amorphous SiO2/HfO2 with a dipole layer of U oxide by ML-r2SCAN (remark: a learned potential made the glass; this method failed a lab check; the HfO2 is largely crystalline) → threshold voltage shift -0.257 V
NaAlSeO (space group I212121) by ML-r2SCAN → hole mass 1.52 m0
a-Al17.6La12Bi10.4O60 by ML-r2SCAN with HSE06's shift (remark: a learned potential made the glass; this method failed a lab check) → predicted Tauc optical gap 3.83 eV
rhombohedral P (space group R-3m, #166), dilute Co solute by ML-r2SCAN+rVV10 → ΔH_sol (elemental solute reference) 0.65 eV